Machine-learning estimates, not calculations

[estimated r2SCAN+rVV10] tetragonal Nb3Si2 (110)/tetragonal MoSi2 (101): work of separation = 4.1 J/m^2
[estimated r2SCAN+rVV10] orthorhombic SrZrO3 (010)/cubic ZnSe (100): work of separation = 1.2 J/m^2